Approximate values from a learned model for possibly hypothetical materials (not simulated directly)

KNbO3/K0.5Na0.5Ta0.5Sb0.5O3 on CaTiO3(001) by an ML model of a dielectric-dependent hybrid + spin-orbit coupling (remark: this method failed a lab check) → valence-band offset (first layer minus the second layer) 0.7 eV
LaLuO$_{3}$/KNbO$_{3}$ heterojunction grown on LaInO$_{3}$(001) by an ML model of a dielectric-dependent hybrid + spin-orbit coupling (remark: this method failed a lab check) → valence-band offset (first layer minus the second layer) 0.0 eV
SrTi$_{0.5}$Zr$_{0.5}$O$_{3}$/Bi$_{0.5}$Y$_{0.5}$ScO$_{3}$ heterojunction grown on NaNbO$_{3}$(001) by an ML model of a dielectric-dependent hybrid + spin-orbit coupling (remark: this method failed a lab check) → valence-band offset (first layer minus the second layer) -1.3 eV
AgNb$_{0.5}$Ta$_{0.5}$O$_{3}$/CaTi$_{0.25}$Zr$_{0.75}$O$_{3}$ heterojunction grown on SrTiO$_{3}$(001) by an ML model of a dielectric-dependent hybrid + spin-orbit coupling (remark: this method failed a lab check) → valence-band offset (first layer minus the second layer) 1.1 eV
PbTi$_{0.75}$Hf$_{0.25}$O$_{3}$/YAlO$_{3}$ heterojunction grown on KTa$_{0.5}$Nb$_{0.5}$O$_{3}$(001) by an ML model of a dielectric-dependent hybrid + spin-orbit coupling (remark: this method failed a lab check) → valence-band offset (first layer minus the second layer) 1.1 eV
Y$_{0.5}$La$_{0.5}$ScO$_{3}$/NaNbO$_{3}$ heterojunction grown on LaLuO$_{3}$(001) by an ML model of a dielectric-dependent hybrid + spin-orbit coupling (remark: this method failed a lab check) → valence-band offset (first layer minus the second layer) -0.3 eV
Ba$_{0.5}$Pb$_{0.5}$Hf$_{0.75}$Ge$_{0.25}$O$_{3}$/Sr$_{0.5}$Ba$_{0.5}$HfO$_{3}$ heterojunction grown on SrTiO$_{3}$(001) by an ML model of a dielectric-dependent hybrid + spin-orbit coupling (remark: this method failed a lab check) → valence-band offset (first layer minus the second layer) 1.0 eV
KSb$_{0.25}$Nb$_{0.75}$O$_{3}$/Ca$_{0.5}$Ba$_{0.5}$TiO$_{3}$ heterojunction grown on BaTiO$_{3}$(001) by an ML model of a dielectric-dependent hybrid + spin-orbit coupling (remark: this method failed a lab check) → valence-band offset (first layer minus the second layer) -0.4 eV
SrTi$_{0.5}$Zr$_{0.5}$O$_{3}$/KNb$_{0.5}$Ta$_{0.5}$O$_{3}$ heterojunction grown on SrZr$_{0.5}$Ti$_{0.5}$O$_{3}$(001) by an ML model of a dielectric-dependent hybrid + spin-orbit coupling (remark: this method failed a lab check) → valence-band offset (first layer minus the second layer) -0.3 eV
β-Ga$_{1.25}$Al$_{0.75}$O$_{3}$/β-Ga$_{0.75}$Al$_{1.25}$O$_{3}$ heterojunction grown on β-Al$_{0.5}$Ga$_{1.5}$O$_{3}$(010) by an ML model of a dielectric-dependent hybrid + spin-orbit coupling (remark: this method failed a lab check) → valence-band offset (first layer minus the second layer) 0.1 eV
β-Al$_{0.5}$In$_{0.25}$Ga$_{1.25}$O$_{3}$/β-In$_{0.25}$Al$_{0.75}$GaO$_{3}$ heterojunction grown on β-Al$_{0.75}$Ga$_{1.25}$O$_{3}$(010) by an ML model of a dielectric-dependent hybrid + spin-orbit coupling (remark: this method failed a lab check) → valence-band offset (first layer minus the second layer) 0.1 eV
KTaO3/Sr0.5Pb0.5SnO3 on Ba0.5Ca0.5ZrO3(001) by an ML model of a dielectric-dependent hybrid + spin-orbit coupling (remark: this method failed a lab check) → valence-band offset (first layer minus the second layer) -0.3 eV
Sr$_{0.5}$Pb$_{0.5}$Zr$_{0.25}$Hf$_{0.75}$O$_{3}$/BaTi$_{0.75}$Sn$_{0.25}$O$_{3}$ heterojunction grown on PrScO$_{3}$(001) by an ML model of a dielectric-dependent hybrid + spin-orbit coupling (remark: this method failed a lab check) → valence-band offset (first layer minus the second layer) 0.8 eV
β-Ga$_{2}$O$_{3}$/β-AlGaO$_{3}$ heterojunction grown on β-Al$_{0.25}$In$_{0.25}$Ga$_{1.5}$O$_{3}$(010) by an ML model of a dielectric-dependent hybrid + spin-orbit coupling (remark: this method failed a lab check) → valence-band offset (first layer minus the second layer) 0.0 eV
β-Al0.75In0.5Ga0.75O3/β-AlGaO3 on β-Al0.5Ga1.5O3(001) by an ML model of a dielectric-dependent hybrid + spin-orbit coupling (remark: this method failed a lab check) → valence-band offset (first layer minus the second layer) 0.3 eV
NaTaO3/LaScO3 on La0.5Bi0.5AlO3(001) by an ML model of a dielectric-dependent hybrid + spin-orbit coupling (remark: this method failed a lab check) → valence-band offset (first layer minus the second layer) -0.5 eV
Ba$_{0.5}$Pb$_{0.5}$Hf$_{0.25}$Ge$_{0.75}$O$_{3}$/Pb$_{0.5}$Sr$_{0.5}$TiO$_{3}$ heterojunction grown on LaScO$_{3}$(001) by an ML model of a dielectric-dependent hybrid + spin-orbit coupling (remark: this method failed a lab check) → valence-band offset (first layer minus the second layer) -0.5 eV
Ca0.5Pb0.5SnO3/Ba0.5Pb0.5SnO3 on BiScO3(001) by an ML model of a dielectric-dependent hybrid + spin-orbit coupling (remark: this method failed a lab check) → valence-band offset (first layer minus the second layer) 0.7 eV
β-Al1.25In0.25Ga0.5O3/β-Al0.5In0.25Ga1.25O3 on β-Al1.5In0.25Ga0.25O3(010) by an ML model of a dielectric-dependent hybrid + spin-orbit coupling (remark: this method failed a lab check) → valence-band offset (first layer minus the second layer) -0.3 eV
SrSnO$_{3}$/Ba$_{0.5}$Pb$_{0.5}$Hf$_{0.75}$Sn$_{0.25}$O$_{3}$ heterojunction grown on KTaO$_{3}$(001) by an ML model of a dielectric-dependent hybrid + spin-orbit coupling (remark: this method failed a lab check) → valence-band offset (first layer minus the second layer) -1.1 eV
Ba0.5Pb0.5ZrO3/Ba0.5Pb0.5Hf0.75Ge0.25O3 on Ba0.5Pb0.5Hf0.5Ti0.5O3(001) by an ML model of a dielectric-dependent hybrid + spin-orbit coupling (remark: this method failed a lab check) → valence-band offset (first layer minus the second layer) 0.3 eV
NaNbO$_{3}$/BiLuO$_{3}$ heterojunction grown on SrTiO$_{3}$(001) by an ML model of a dielectric-dependent hybrid + spin-orbit coupling (remark: this method failed a lab check) → valence-band offset (first layer minus the second layer) -1.3 eV
β-Ga$_{2}$O$_{3}$/β-In$_{0.5}$Al$_{1.5}$O$_{3}$ heterojunction grown on β-Al$_{0.25}$Ga$_{1.75}$O$_{3}$($\bar{2}$01) by an ML model of a dielectric-dependent hybrid + spin-orbit coupling (remark: this method failed a lab check) → valence-band offset (first layer minus the second layer) 0.0 eV
AgSb$_{0.25}$Nb$_{0.75}$O$_{3}$/LaSc$_{0.5}$Al$_{0.5}$O$_{3}$ heterojunction grown on Sr$_{0.5}$Pb$_{0.5}$SnO$_{3}$(001) by an ML model of a dielectric-dependent hybrid + spin-orbit coupling (remark: this method failed a lab check) → valence-band offset (first layer minus the second layer) 0.6 eV